Rough figures, taken from calculations and perturbed at random

Calculations on S diffusing interstitially in zinc blende BAs [F-43m, No. 216] (neutral charge state) with approximate HSE yield a ΔE$_m$ for 3D migration of 1.46 eV.
Calculations on F diffusing interstitially in ordered crystalline InGaZnO$_4$ [P2/m, No. 10] (1- charge state) with approximate r²SCAN yield a migration barrier along [0 1 0] of 0.6 eV.
With approximate r²SCAN, we obtain for Ni diffusing interstitially in rhombohedral YOF [R-3m, No. 166] (neutral charge state) a 2D migration barrier in the (0 0 1) plane of 0.55 eV.
With approximate r²SCAN, we obtain for In diffusing interstitially in monoclinic HfO$_2$ [P2$_1$/c, No. 14] (1+ charge state) a 2D migration barrier in the (1 0 0) plane of 2.06 eV.
Calculations on Ge migration by the interstitial mechanism in MgO [Fm-3m] (rock-salt, charge 0) with approximate r²SCAN yield a 2D migration barrier in the (1 1 1) plane of 1.01 eV.
Calculations on vacancy-mediated Hf diffusion on the Zr sublattice in monoclinic ZrO$_2$ [P2$_1$/c, No. 14] (4- charge state) with approximate r²SCAN yield a migration barrier along [0 0 1] of 3.01 eV.
With approximate HSE, we obtain for Cr diffusing interstitially in orthorhombic YF$_3$ [Pnma, No. 62] (neutral charge state, unpaired electrons: 4) a migration barrier along [0 1 0] of 0.15 eV.
With approximate HSE, we obtain for N migration by the vacancy mechanism in La2O3 [P-3m1] (hexagonal, on O's site, paired with a vacancy of O, charge +1) a 2D migration barrier in the (0 0 1) plane of 0.54 eV.
With approximate r²SCAN, we obtain for Cr migration by the interstitial mechanism in MoS2 [P63/mmc] (bulk 2H, charge +1, unpaired electrons: 5) a 2D migration barrier in the (0 0 1) plane of 0.77 eV.
With approximate r²SCAN, we obtain for As migration by the interstitial mechanism in Al2O3 [R-3c] (corundum, charge +5) (remark: r2SCAN's barrier changed by +0.56 eV from the smaller supercell to the larger, so it may not be converged in the cell's size) a ΔE$_m$ for 3D migration of 4.13 eV.
With approximate r²SCAN, we obtain for Br migration by the interstitial mechanism in GeO2 [P42/mnm] (rutile, charge +1) a migration barrier along [0 0 1] of 0.49 eV.
With approximate r²SCAN, we obtain for vacancy-mediated W diffusion on the Co sublattice in fluorite-type CoSi$_2$ [Fm-3m, No. 225] a ΔE$_m$ for 3D migration of 2.45 eV.